* Cr/β-Ga2O3(-201) contact: ML-r2SCAN meta-GGA interface energy 0.80 J/m²
* Ti2N/Si(111) contact: ML-r2SCAN meta-GGA interface energy 1.08 J/m²
* VRh/GaN(10-10) contact: ML-r2SCAN meta-GGA interface energy 1.20 J/m²
* NiAs on GaN(0001): ML-r2SCAN meta-GGA interface energy 1.54 J/m²
* RuO2/AlN(10-10) contact: ML-r2SCAN meta-GGA interface energy -1.38 J/m²
* ScPt3/In2AsP(001) contact: ML-r2SCAN meta-GGA interface energy 0.54 J/m²
* AuGa2/ZnTe(001) contact: ML-r2SCAN meta-GGA interface energy 0.58 J/m²
* Ti3Pt5/AlGaN2(0001) contact: ML-r2SCAN meta-GGA interface energy 1.45 J/m²
* Zr2Pd/BAs(110) contact: ML-r2SCAN meta-GGA interface energy -0.14 J/m²
* BeCu/ZnO(000-1) contact: ML-r2SCAN meta-GGA interface energy -2.57 J/m²
* Rh2Ge on O-terminated diamond(001): ML-r2SCAN meta-GGA interface energy -0.58 J/m²
* ScB12/Si(111) contact, with segregated Sn: ML-r2SCAN meta-GGA interface energy 1.40 J/m²
* ZrBi/CdS(0001) contact: ML-r2SCAN meta-GGA interface energy -0.61 J/m²
* GdSi2/CdS(0001) contact: ML-r2SCAN meta-GGA interface energy -1.49 J/m²
* Pd3Sn on β-Ga2O3(001): ML-r2SCAN meta-GGA interface energy 1.71 J/m²
* CoSi2/ZnO(000-1) contact: ML-r2SCAN meta-GGA interface energy -1.30 J/m²